Estimates from a network trained on simulations for known or invented materials (not simulated directly)

Calculations on a-Mg0.49Si0.43Al0.08O1.47 with ML-HSE06 (remark: a learned potential made the glass) yield an estimated band gap Eg including band-tail states of 5.32 eV. Calculations on a-Si0.37S0.36Sb0.27 with ML-HSE06 (remark: a learned potential made the glass) yield an estimated bandgap without tail states of 1.91 eV. With ML-r2SCAN, we obtain for amorphous silicon aluminum yttrium oxynitride (Si0.54Al0.27Y0.19O1.057N0.475) (remark: a learned potential made the glass) an estimated band gap Eg including band-tail states of 3.58 eV. Calculations on a-Ge0.54Te0.3S0.09Si0.07 with ML-HSE06 (remark: a learned potential made the glass) yield an estimated bandgap without tail states of 1.41 eV. With ML-HSE06, we obtain for amorphous Si67Ti22Y11 oxynitride with 25% N (remark: a learned potential made the glass) an estimated band gap Eg including band-tail states of 3.33 eV. With ML-HSE06, we obtain for glassy Al2O3–SiO2–Y2O3 (30.6 mol% Al2O3, 50.7 mol% SiO2, 18.7 mol% Y2O3) (remark: a learned potential made the glass) an estimated band gap Eg including band-tail states of 5.60 eV. With ML-r2SCAN, we obtain for amorphous Ca65Al22Si13 oxide (remark: a learned potential made the glass) an estimated band gap Eg including band-tail states of 3.79 eV. Calculations on amorphous Si51Y49 oxide with ML-r2SCAN (remark: a learned potential made the glass) yield an estimated band gap Eg including band-tail states of 4.64 eV. Calculations on amorphous As85Sc15 oxide with ML-r2SCAN (remark: a learned potential made the glass) yield an estimated band gap Eg including band-tail states of 3.39 eV. Calculations on a-Si0.85La0.15O1.93 with ML-r2SCAN (remark: a learned potential made the glass) yield an estimated band gap Eg including band-tail states of 4.58 eV. With ML-HSE06, we obtain for amorphous silicon lanthanum aluminum oxynitride (Si0.69La0.26Al0.05O1.102N0.495) (remark: a learned potential made the glass) an estimated band gap Eg including band-tail states of 4.44 eV. Calculations on amorphous silicon magnesium oxynitride (Si0.56Mg0.44O0.846N0.476) with ML-r2SCAN (remark: a learned potential made the glass) yield an estimated band gap Eg including band-tail states of 3.25 eV.